Crystal & Space group & Case & Functional & Remark & (+/0) donor level above the valence band [eV] \\
\hline
V$_{2}$Hg$_{3}$O$_{6}$ & #14 & H interstitial & ML-r2SCAN with HSE06 band edges & further charges may be stable & 1.54 \\
CdBeTe2 & I-42d & interstitial Cd & ML-HSE & further charges may be stable & 1.57 \\